Throughout this document, values are a machine-learned model's estimates of what the named functional would produce, not calculations or measurements. Some random noise has been added.

The ML-DFT-r2SCAN functional places the segregation energy (best interface site versus semiconductor bulk, negative values favour pile-up) for tin on the Si sublattice at the TiNi3 (relaxed from COD 1010452)/Si(111) interface (remark: an idealized interface) at about -0.7 eV.
Evaluating the segregation energy (best interface site versus semiconductor bulk, negative values favour pile-up) for interstitial nickel at the Si(100) face beneath a layer of amorphous HfSiO4 (remark: an idealized interface; a learned potential made the glass) with ML-DFT-r2SCAN gives about -0.2 eV.
The ML-DFT-r2SCAN prediction for the segregation energy of the F_i defect placed at the YAu-on-Si(110) interface (remark: an idealized interface) is -2.2 eV.
The ML-DFT-r2SCAN prediction for the interface segregation energy (lowest-energy interface site minus semiconductor bulk site) of an interface between La (fcc) and SiGe(100) containing interstitial aluminum (remark: an idealized interface) is -2.5 eV.
Going by ML-DFT-r2SCAN, the segregation energy (dopant energy at the best interface site minus that inside the semiconductor) for the RhGe/Si(100) interface with one iron atom in an interstitial position (remark: an idealized interface) should be -2.1 eV.
ML-DFT-r2SCAN | carbon occupying one Si site at the interface between Y5Ge3 and Si(100) (remark: an idealized interface) | interfacial segregation energy | -0.8 eV
Within the ML-DFT-r2SCAN approximation, the interfacial segregation energy (energy at the preferred interface site, taking the semiconductor interior as zero) for substitutional gallium at the interface of Mo3Ga (relaxed from COD 4003990) on Si(100) (remark: an idealized interface) takes the value about -0.90 eV.
Property: best-site segregation energy (interface minus semiconductor interior); system: one tantalum atom in an interstitial position at the junction of PtGe2 (CaCl2 type) and Si(110) (remark: an idealized interface); ML-DFT-r2SCAN value: about -1.6 eV.
